# A fitted model's guesses for materials that may not exist

With ML-r2SCAN+rVV10, we obtain for Cl6 Eu4 O1 in P6_3mc (absolute temperature 300 K) a lattice thermal diffusivity of 0.51 mm²/s.

Calculations on C2 Ce4 Cl4 I1 in C2/m with ML-r2SCAN+rVV10 yield a cohesive energy of 5.41 eV per atom.

Calculations on Nd1 S4 Sb1 in P2_1/c with ML-r2SCAN shifted to the HSE06 gap (remark: 4f levels left out) yield an estimated offset of the absorption onset above the band gap of 0.249 eV.

With ML-r²SCAN, we obtain for barium hexafluorogermanate in R-3 an ionic contribution to the dielectric constant of 5.5.

Calculations on As2 Ge1 La2 in P2_1/c with ML-r2SCAN+rVV10 yield a C66 of 40.0 GPa.

Calculations on Co1 Hf1 Mg1 Pd1 in F-43m with ML-r²SCAN yield an interband contribution to ε2 at 5 eV of 9.4.

With ML-r2SCAN shifted to the HSE06 gap, we obtain for Ba3 Ga4 O9 in P-1 a real refractive index (589 nm) of 1.79.

Calculations on trizinc diantimonide in Ibam with ML-optB86b-vdW yield a density ρ of 6.29 g/cm^3.